| Compound | Functional | Remark | Vt shift [V] |
|---|---|---|---|
| a-SiO2/(Mo,Sc)Ox/a-HfO2 (Mo:Sc = 50:50 in the interlayer) | ML-DFT-r2SCAN | a learned potential made the glass; this method failed a lab check; the HfO2 is largely crystalline | -0.162 |
| a-SiO2/(Lu,P)Ox/a-HfO2 (Lu:P = 75:25 in the interlayer) | ML-DFT-r2SCAN | a learned potential made the glass; this method failed a lab check; the HfO2 is largely crystalline | -0.247 |